Sc3Cu2Mg7 (R-3m)
functional: ML-DFT-r2SCAN
elastic constant (C12): 36 GPa

Ba2TeRh (R3m)
functional: ML-r²SCAN+rVV10
elastic constant (C12): 25 GPa

LaSbS3 (Cm)
functional: ML-r²SCAN+rVV10
elastic constant (C12): 25 GPa

Y2ScZnFe12 (P63mc)
functional: ML-DFT-r2SCAN
elastic constant (C12): 83 GPa